| Formula | Space group | Case | Method | m$_e$* [mₑ] |
|---|---|---|---|---|
| Cs$_2$K$_2$NaLi$_{11}$BeP$_6$ | P4mm | - | ML-r2SCAN+rVV10 | 0.4 |
| LiCa$_2$Sr$_2$Si$_5$O$_{14}$(OH) | P$\bar{1}$ | - | ML-r2SCAN+U | 0.5 |
| P10H24N2NiO6 | C2 | - | ML-r2SCAN+rVV10 | 15 |
| VSe$_2$Br$_2$ | P$\bar{1}$ | - | ML-r2SCAN+rVV10 | 3 |
| Gd$_2$Ni$_2$O$_5$ | Pnma | - | ML-r2SCAN+U | 3 |
| SnTa$_3$(VO$_4$)$_6$ | R3 | - | ML-r2SCAN | 1.7 |
| KLi$_4$NbO$_5$ | P$\bar{1}$ | - | ML-r2SCAN | 5 |
| TmMo$_8$Pb$_{14}$O$_{25}$F$_{29}$ | P2$_1$/c | - | ML-r2SCAN | 7 |
| Bi$_2$OF$_4$ | R$\bar{3}$m | - | ML-HSE06 with spin-orbit coupling where it matters, over all directions | 0.8 |
| Sb$_{18}$H$_{18}$Ga$_4$O$_6$ | P$\bar{1}$ | - | ML-r2SCAN+rVV10 | 0.5 |
| BaGaSnH | P3m1 | - | ML-r2SCAN | 0.12 |
| KNaSr4Si2O8F2 | P3m1 | - | ML-r2SCAN | 0.5 |
| CdZnSi$_2$P$_4$ | P2$_1$ | carriers: electrons | ML-HSE06 with spin-orbit coupling where it matters, over all directions | 0.4 |
| Ga2Co2Bi2PtO11 | P-1 | - | ML-r2SCAN+U | 3 |
| Li$_2$YCrS$_4$ | Imma | - | ML-r2SCAN | 0.9 |
| Bi$_2$In$_4$S$_9$ | P2$_1$/m | - | ML-r2SCAN, over all directions | 0.5 |
| C5H3CoN8NaO2 | C2/c | - | ML-HSE06 with spin-orbit coupling where it matters, over all directions | 17 |
| Rb2La2Ta2O9 | Cm | - | ML-r2SCAN | 1.2 |
| CsPtHBr6 | P1 | - | ML-r2SCAN+rVV10 | 1.5 |
| Rb4SrBr6 | R-3c | - | ML-r2SCAN+rVV10 | 0.4 |
| BiNaCs<sub>2</sub>F<sub>6</sub> | #225 | - | ML-r2SCAN | 2.0 |
| C$_{12}$F$_{16}$NiSe$_8$ | P1 | - | ML-r2SCAN+rVV10 | 5 |
| N15H11BrO | P-1 | - | ML-r2SCAN+rVV10 | 14 |
| RbYF$_4$ | R$\bar{3}$ | - | ML-r2SCAN | 0.6 |